compound	space group	functional	interband ε2 (0.75 eV)
Fe2IrPt4Rh	R-3m	ML-DFT (r2SCAN)	88
Sc-Y-Fe compound Sc4Y3Fe	#44	ML-DFT (r2SCAN)	38.6
Ba-Ru-La-Sn compound Ba2Ru4La3Sn	#115	ML-DFT (r2SCAN)	35.0
Ba-Sc-Mn-Ag compound Ba5Sc3Mn6Ag5	#12	ML-DFT (r2SCAN)	37.1